Nd3Ni6Ga2 (P21212)
functional: ML-r²SCAN
interband ε2 (0.5 eV): 88

Zr2Sc (Pnma)
functional: ML-r²SCAN
interband ε2 (0.5 eV): 73

YPd7Zr2 (I4/mmm)
functional: ML-r²SCAN
interband ε2 (0.5 eV): 18.0

CrNTi₃ (Cmcm)
functional: ML-r²SCAN
interband ε2 (0.5 eV): 57

O₇V₅ (C2/m)
functional: ML-r²SCAN
interband ε2 (0.5 eV): 5.0

In₂PPt₈ (P4/mmm)
functional: ML-r²SCAN
interband ε2 (0.5 eV): 28.5

TaAlGa4Pt5 (Pm)
functional: ML-r²SCAN
interband ε2 (0.5 eV): 35.2

Sc3YIn4 (P4/mmm)
functional: ML-r²SCAN
interband ε2 (0.5 eV): 34.1

NiSbP (P213)
functional: ML-r²SCAN
interband ε2 (0.5 eV): 23.7

La₂Mn₂O₇Ra (I4/mmm)
functional: ML-r²SCAN+U
interband ε2 (0.5 eV): 3.58

HfIn₅Rh₆ (Cmmm)
functional: ML-r²SCAN
interband ε2 (0.5 eV): 36.0

Rh4IrTi5 (P4/mmm)
functional: ML-r²SCAN
interband ε2 (0.5 eV): 55

Al₈BaMg₃Nb₃Sr (Cm)
functional: ML-r²SCAN
interband ε2 (0.5 eV): 55

LaN₇Zr₅ (Pbcm)
functional: ML-r²SCAN
interband ε2 (0.5 eV): 20.4

Sc3PdGe3 (C2/m)
functional: ML-r²SCAN
interband ε2 (0.5 eV): 54

ClP₂₀Se₃Ta₂₄ (I4mm)
functional: ML-r²SCAN
interband ε2 (0.5 eV): 56

BaCoFeGe₂ (I4/mmm)
functional: ML-r²SCAN
interband ε2 (0.5 eV): 27.0

CoCu₃Ga₃LaPd₁₂ (P4/mmm)
functional: ML-r²SCAN
interband ε2 (0.5 eV): 68

Au₃Sc₂Sn (P-3m1)
functional: ML-r²SCAN
interband ε2 (0.5 eV): 72

Al₁₄La₆Pd₉Zn₃ (I-4m2)
functional: ML-r²SCAN
interband ε2 (0.5 eV): 92

Co₃Cu₃Ga₂ (Pmmm)
functional: ML-r²SCAN
interband ε2 (0.5 eV): 59

LaPd₄Sb (F-43m)
functional: ML-r²SCAN
interband ε2 (0.5 eV): 58

ScNb3Ge8W6 (Cm)
functional: ML-r²SCAN
interband ε2 (0.5 eV): 64

MgNTa₂ (P4/mmm)
functional: ML-r²SCAN
interband ε2 (0.5 eV): 21.7